Properties predicted by machine learning (not first-principles results):

formula; method; remark; estimated Tauc gap [eV]
antimony-phosphorus-selenium glass (54 at.% Sb, 7 at.% P and 39 at.% Se); ML-r2SCAN with HSE06's shift; "a learned potential made the glass; this method failed a lab check"; 0.57